Machine-learning estimates for known or invented materials (not first-principles results):

1. Ba6In2Ag10Ir3 (space group P4mm): ML-r2SCAN mean interband ε2 from 800 to 2500 nm 27.5
2. C21H15NCl2 (space group P3m1): ML-r²SCAN+SOC conduction spin splitting 0.0 meV
3. Rb2Pt3S4 (space group Fmmm), at 300 K: ML-r²SCAN+rVV10 lattice thermal diffusivity 1.55 mm²/s
4. Cs4Rb3Tl4AgAuBr9 (space group I4/mmm): ML-r²SCAN+rVV10 highest phonon frequency 163 cm-1
5. Y6Ho3Mg10Ta5 (space group R3m): ML-r2SCAN Poisson ratio 0.273
6. Hf5Mn4Zn7Pd6 (space group Pm): ML-r2SCAN elastic constant (C11) 191 GPa
7. ordered GeTe0.5S0.5 (space group Pmc2_1): ML-r²SCAN+rVV10 and r²SCAN largest longitudinal g 126 mV m/N
8. Zn4Ni5Te3O18 (space group C2/c): ML-r²SCAN+U largest spin moment within a sphere 1.70 μB
9. VCoB3 (space group Cmcm), neutral vacant boron site, B-rich: ML-r2SCAN unrelaxed formation energy 1.37 eV
10. Pt4La3Ge (space group I4/mmm): ML-r2SCAN least unscreened plasma energy over polarisations 2.61 eV
11. Mg2BiInS5 (space group Cmc2_1): ML-r²SCAN+rVV10 Debye temperature of the mean phonon frequency 379 K
12. Sb2Te3 (space group R-3c): ML-r²SCAN+SOC valence spin splitting 0.00 meV
13. Zr12Be3Si14B7 (space group P-6m2): ML-r2SCAN longitudinal sound speed 8.05 km/s
14. CeVO4 (space group C2/m), (010) surface plane, from the bulk band edges: ML-r²SCAN+U electron affinity 3.67 eV
15. LaZn5(11-21) with a Bi2MgO6(100) overlayer: ML-r²SCAN+rVV10 shortest distance across 1.89 Å
16. ordered W0.25Mo0.75Se0.5S1.5 (space group P-62c): ML-r²SCAN+rVV10 elastic constant (C11) 233 GPa